Learned estimates of DFT results (not first-principles results).

Ag1 Cu4 Ge1 Li1 S6 Zn1 (space group I-4) was studied in ML-HSE06 with spin-orbit coupling where it matters, over all directions, where its CBM effective mass equals 0.220 m_e.

Al3 Ca2 Ru1 (space group P6_3/mmc) was studied in ML-r2SCAN, where its incompressibility equals 79 GPa.

the α-Ga2O3(0001)–GdB6 interface was studied in ML-r2SCAN with HSE06 band edges (remark: this method failed a lab check; 4f levels left out), where its Φ_Bn equals 0.05 eV.

Within ML-r2SCAN, Hf2Zn2SiNi (space group P21/m) is found to have a shear modulus G of 81 GPa.

Within ML-r2SCAN+rVV10 with HSE06 band edges, the AuAl2(111)–ML HfSe2 interface (remark: this method failed a lab check) is found to have a Φ_Bn of 0.21 eV.

Within ML-r2SCAN+U, Fe8 Ga3 O16 (space group Cmc2_1) is found to have a hole effective mass m_p* of 10.7 m_e.

Li1 Pr1 Te2 (space group C2/m) (evaluated at temperature T = 300 K) was studied in ML-r2SCAN+rVV10, where its κ_L (isotopically pure) equals 1.81 W/m·K.

Within ML-r2SCAN, Ca2 In1 (space group P6_3/mmc) is found to have a predicted energy band gap of 0.00 eV.

Within ML-r2SCAN, Ge3 K1 Sn2 (space group Cmcm) is found to have a predicted energy band gap of 0.00 eV.

Ag4 Au3 Mg16 Si1 (space group Cm) was studied in ML-r2SCAN, where its shear modulus G equals 26.9 GPa.

P6222 NbSi2(0001) on Fddd RuAl2(001) was studied in ML-r2SCAN+rVV10 with HSE06 band edges (remark: this method failed a lab check), where its Φ_Bn equals 0.74 eV.

Within ML-r2SCAN, a (10-1) slab of Ga2 O5 Si1 (space group C2/c) is found to have an ionization potential of 7.85 eV.